Estimates for ideal, clean interfaces

Pnma GeS(100) on Cmce Bi2TeO6(110) was studied in ML-estimated r2SCAN+rVV10, where its W_sep equals 0.7 J m-2. Within ML-estimated r2SCAN+rVV10, the YH2 (110)/AgI (110) interface (remark: this method failed a lab check: work of separation) is found to have a W_sep of 1.2 J m-2. Within ML-estimated r2SCAN+rVV10, the ThGe (100)/MgGeAs2 (001) interface (remark: this method failed a lab check: work of separation) is found to have a W_sep of 1.7 J m-2. Within ML-estimated r2SCAN+rVV10, R-3m PtCoO2(01-12) on Cmc21 Ag2GeS3(110) (remark: this method failed a lab check: work of separation) is found to have a W_sep of 1.2 J m-2. Within ML-estimated r2SCAN+rVV10, the LaS (100)/LaRh (010) interface is found to have a W_sep of 1.5 J m-2. Within ML-estimated r2SCAN+rVV10, the Mo2C (010)/NbSi2 (10-11) interface is found to have a W_sep of 4.3 J m-2. P6/mmm YB2(10-10) on I41/amd Sn(100) was studied in ML-estimated r2SCAN+rVV10, where its W_sep equals 2.3 J m-2. P6/mmm LaZn5(0001) on Fm-3m RbF(100) was studied in ML-estimated r2SCAN+rVV10 (remark: this method failed a lab check: work of separation), where its W_sep equals 0.6 J m-2. Within ML-estimated r2SCAN+rVV10, the Au (100)/Ac2O3 (0001) interface (remark: this method failed a lab check: work of separation) is found to have a W_sep of 1.4 J m-2. the Ba3SnO (110)/LuMg (110) interface was studied in ML-estimated r2SCAN+rVV10, where its W_sep equals 0.8 J m-2. Within ML-estimated r2SCAN+rVV10, the V6C5 (0001)/ErMg (100) interface is found to have a W_sep of 3.8 J m-2. Within ML-estimated r2SCAN+rVV10, the FeSn (10-10)/tetragonal HfO2 (100) interface (remark: this method failed a lab check: work of separation) is found to have a W_sep of 0.8 J m-2. Fm-3m Ni(100) on I-42d CuBS2(101) was studied in ML-estimated r2SCAN+rVV10 (remark: this method failed a lab check: work of separation), where its W_sep equals 2.7 J m-2. Within ML-estimated r2SCAN+rVV10, the V8N (100)/Ag (110) interface is found to have a W_sep of 2.9 J m-2. the Zn (0001)/AcH2 (110) interface was studied in ML-estimated r2SCAN+rVV10, where its W_sep equals 1.3 J m-2. the Mo2N (001)/ZnCr2O4 (100) interface was studied in ML-estimated r2SCAN+rVV10 (remark: this method failed a lab check: work of separation), where its W_sep equals 2.8 J m-2. the LiPb (11-20)/ScSe (100) interface was studied in ML-estimated r2SCAN+rVV10, where its W_sep equals 0.6 J m-2. Within ML-estimated r2SCAN+rVV10, a Co (0001) coating on CrB-structured NbB (010) (remark: this method has passed no lab check, and failed one on pairs that react) is found to have a W_sep of 4.4 J m-2. Within ML-estimated r2SCAN+rVV10, the TaAs (103)/LiH (100) interface (remark: this method failed a lab check: work of separation) is found to have a W_sep of 0.7 J m-2. C2/m TaSb2(10-1) on Pm-3n Nb3Au(100) was studied in ML-estimated r2SCAN+rVV10, where its W_sep equals 2.6 J m-2. Within ML-estimated r2SCAN+rVV10, the Zr (0001)/NaI (100) interface (remark: this method failed a lab check: work of separation) is found to have a W_sep of 0.6 J m-2. Within ML-estimated r2SCAN+rVV10, the Ca3AsN (100)/Li3Sb (110) interface is found to have a W_sep of 1 J m-2. the SrCN2 (11-20)/K3Bi (0001) interface was studied in ML-estimated r2SCAN+rVV10, where its W_sep equals 0.5 J m-2. the Rh (111)/HgIn (01-12) interface was studied in ML-estimated r2SCAN+rVV10, where its W_sep equals 3 J m-2. Within ML-estimated r2SCAN+rVV10, the bcc W (100)/PrMg2 (100) interface is found to have a W_sep of 3.5 J m-2. Within ML-estimated r2SCAN+rVV10, the Mg (0001)/PdSi (011) interface is found to have a W_sep of 1.9 J m-2. the cubic PbTiO3 (110)/CdP2 (100) interface was studied in ML-estimated r2SCAN+rVV10, where its W_sep equals 0.9 J m-2. Within ML-estimated r2SCAN+rVV10, the YPt2 (110)/YCrO3 (001) interface (remark: this method failed a lab check: work of separation) is found to have a W_sep of 2.2 J m-2. the CrO2 (110)/CuGaSe2 (101) interface was studied in ML-estimated r2SCAN+rVV10 (remark: this method failed a lab check: work of separation), where its W_sep equals 1.1 J m-2. the tetragonal MoO2 (001)/CoAl (111) interface was studied in ML-estimated r2SCAN+rVV10, where its W_sep equals 2.9 J m-2. the NbTe4 (110)/AgScSe2 (10-10) interface was studied in ML-estimated r2SCAN+rVV10 (remark: this method failed a lab check: work of separation), where its W_sep equals 0.3 J m-2. Within ML-estimated r2SCAN+rVV10, the Ga2AsP (001) [zincblende (100)]/Na2S (111) interface is found to have a W_sep of 0.7 J m-2.